{"compound": "Na2KYCl6 (sodium potassium yttrium chloride)", "space_group": "R-3", "method": "ML-r²SCAN shifted to the HSE06 gap + spin-orbit coupling", "estimated onset above band gap [eV]": 0.04}
{"compound": "Li3AuF6 (lithium gold fluoride)", "space_group": "P2_1/c", "method": "ML-r²SCAN shifted to the HSE06 gap", "estimated onset above band gap [eV]": 0.13}
{"compound": "Na2Ag2PdCl6 (sodium silver palladium chloride)", "space_group": "C2/m", "method": "ML-r²SCAN+rVV10 shifted to the HSE06 gap", "estimated onset above band gap [eV]": 0.29}
{"compound": "In2TeO5", "space_group": "Pnma", "method": "ML-r²SCAN shifted to the HSE06 gap", "estimated onset above band gap [eV]": 0.40}